- SbMnO₂F [Cm]: ML-HSE06 estimated E_g 3.32 eV
- LaPtSnGe [P21/m]: ML-r²SCAN intraband plasma frequency 4.04 eV
- Sn₅Al₃C [P6₃/mcm], v_{C}[0], C-rich conditions: ML-r²SCAN E_f 0.23 eV
- Ra2PrInSe5 [Cmc21]: ML-DD-RSH-CAM with spin-orbit coupling (remark: 4f levels left out) estimated E_g 2.23 eV